PdS2 monolayer/Ca2N | ML-r2SCAN+rVV10 with HSE06 band edges (remark: this method failed a lab check) | electron barrier 0.7 eV
monolayer GaSe on HfSiS | ML-r2SCAN+rVV10 with HSE06 band edges (remark: this method failed a lab check) | electron barrier 1.4 eV
PtTe2 monolayer/Sn(101) | ML-r2SCAN+rVV10 with HSE06 band edges (remark: this method failed a lab check) | electron barrier 0.7 eV
ZrSe3 monolayer/Al(110) | ML-r2SCAN+rVV10 with HSE06 band edges (remark: this method failed a lab check) | electron barrier 0.3 eV
α-In2Se3 monolayer (tetrahedral In down)/Ni(111) | ML-r2SCAN+rVV10 with HSE06 band edges (remark: this method failed a lab check) | electron barrier 0.3 eV
SnO monolayer/As(0001) | ML-r2SCAN+rVV10 with HSE06 band edges (remark: this method failed a lab check) | electron barrier 2.0 eV
MoTe2 monolayer/NbC(100) | ML-r2SCAN+rVV10 with HSE06 band edges (remark: this method failed a lab check) | electron barrier 0.3 eV
monolayer MoSe2 on CoSi2(110) | ML-r2SCAN+rVV10 with HSE06 band edges (remark: this method failed a lab check) | electron barrier 0.7 eV